Estimated by a model fitted to DFT

Formula  Symmetry  System  Method  Remark  Result
4H-SiC  P63mc  Be_Si-Ge_C pair  estimated HSE06  -  energy released by the reaction Be_Si(0) + Ge_C(+1) + h⁺ → Be_Si–Ge_C(+2) 2.58 eV
monoclinic ZrO2  -  substitutional scandium on the zirconium sublattice paired with tellurium at an oxygen site  ML-predicted HSE06  -  binding energy (positive if they attract) (Fermi level at the conduction band's bottom) 0.35 eV
wurtzite GaN  -  1NN complex of a single Co interstitial with the C-on-N substitution  ML-estimated HSE06  shallow levels aren't counted  ε(+1/0) above the valence band maximum 2.11 eV
tetragonal SrTiO3  I4/mcm  calcium on the strontium site beside bromine substituting for oxygen  ML-predicted HSE06  -  binding energy (positive if they attract) (Br_O(+3) + Ca_Sr(0) + h⁺ → Br_O–Ca_Sr(+4)) 0.2 eV
monoclinic HfO2  P21/c  H at an interstitial site with Mo on the Hf sublattice as its nearest neighbour  ML-HSE06  -  binding energy with pair and constituents neutral 1.6 eV
Si  Fd-3m  vacancy-mediated Cr diffusion, diamond-cubic, on Si's site, paired with a vacancy of Si, charge +3  surrogate r2SCAN  -  migration enthalpy 1.88 eV
HfZrO4  Pc  complex of Mg replacing a Hf atom and an extra, interstitial O atom, an ordered alloy  estimated HSE06  shallow levels aren't counted  energy of the -2/-4 transition below the conduction band bottom 2.95 eV
zinc-blende GaAs  F-43m  Li_i defect and interstitial C side by side  ML-predicted HSE06  -  binding energy of the 0 complex 0.81 eV
α-quartz SiO2  -  Be substituting for Si next to Mg on the Si site  surrogate HSE06  -  energy gain upon Be_Si(-2) + Mg_Si(-2) → Be_Si–Mg_Si(-4) -2.76 eV
zinc-blende ZnS  -  N substituting S and migrating via a S vacancy [+1]  ML-estimated r2SCAN  -  migration enthalpy 2.07 eV
θ-Al2O3  -  complex of a single In atom replacing Al and one P atom in place of a host Al atom at nearest-neighbour separation  ML-HSE06  -  stabilization energy of the pair in In_Al(0) + P_Al(-2) → In_Al–P_Al(-2) 0.39 eV
bixbyite Y2O3  -  Mn substituting for Y next to a vacant Y site  ML-HSE06  -  binding energy of the neutral pair 1.13 eV
crystalline InGaZnO4, with Ga and Zn ordered in rows  -  Re at a site normally held by Zn with a single W atom replacing In as its nearest neighbour  estimated HSE06  -  binding energy (positive if they attract) (Re_Zn(+2) + W_In(+1) → Re_Zn–W_In(+3)) -0.35 eV
Si3N4  -  C in interstitial configuration in charge state 0, β-phase  ML-estimated r2SCAN  -  kinetic barrier to long-range diffusion 1.11 eV
hafnon, HfSiO4  -  interstitial Ni atom next to Ta on the Hf sublattice  ML-predicted HSE06  shallow levels aren't counted  0/-1 ionization level above the VBM 5.54 eV
alpha-quartz GeO2  P3121  Y at a Ge site paired with substitutional Zn on the Ge sublattice  ML-estimated HSE06  shallow levels aren't counted  transition level for 0/-1 relative to the VBM 2.26 eV